formula; theory; Schottky barrier to the conduction band [eV]
KBr(110) with a Sb(0001) overlayer; ML-r2SCAN+rVV10 with HSE06 band edges; 3.03
CaZrO₃(001) with a Cu(111) overlayer; ML-r2SCAN+rVV10 with HSE06 band edges; 1.91
NaCl(110) with a Pb(001) overlayer; ML-r2SCAN+rVV10 with HSE06 band edges; 2.81
LiF(001) with a W(110) overlayer; ML-r2SCAN+rVV10 with HSE06 band edges; 5.97
CaWO₄(001) with a Na(110) overlayer; ML-r2SCAN+rVV10 with HSE06 band edges; 0.43
Sr₂TiO₄(001) with a Ni(111) overlayer; ML-r2SCAN+rVV10 with HSE06 band edges; 0.77
LiYF₄(112) with a Nb(110) overlayer; ML-r2SCAN+rVV10 with HSE06 band edges; 3.48
Y(0001) on AlF3(01−12) (rhombohedral trifluoride structure); ML-r2SCAN+rVV10 with HSE06 band edges; 2.46